Properties predicted by machine learning for materials that may not exist (not first-principles results):

SrBiO2Cl (space group Cmcm), at 300 K
functional: ML-r2SCAN
lattice thermal conductivity at a crystallite size of 100 nm: 2.68 W/(m·K)

Sr5Te4O (space group I4/mmm), at a temperature of 300 K
functional: ML-r²SCAN+rVV10
lattice thermal conductivity at a crystallite size of 100 nm: 2.12 W/(m·K)

Sr3Ga3Si5SbMo12O38 (space group P321), at a temperature of 300 K
functional: ML-r2SCAN
lattice thermal conductivity at a crystallite size of 100 nm: 1.91 W/(m·K)

ordered Cd0.75Zn0.25Te (space group I-42m), at a temperature of 300 K
functional: ML-r²SCAN+rVV10
lattice thermal conductivity at a crystallite size of 100 nm: 2.00 W/(m·K)

BaMg3GaSnO4F7 (space group P-1), at a temperature of 300 K
functional: ML-r2SCAN
lattice thermal conductivity at a crystallite size of 100 nm: 2.39 W/(m·K)

SnP2N4 (space group Cmm2), at 300 K
functional: ML-r2SCAN
lattice thermal conductivity at a crystallite size of 100 nm: 5.1 W/(m·K)

Zn2Hg2Br4Cl2O (space group P4/nmm), at 300 K
functional: ML-r2SCAN
lattice thermal conductivity at a crystallite size of 100 nm: 0.46 W/(m·K)

AcCl3 (actinium chloride) (space group P63/m), at a temperature of 300 K
functional: ML-r²SCAN+rVV10
lattice thermal conductivity at a crystallite size of 100 nm: 1.88 W/(m·K)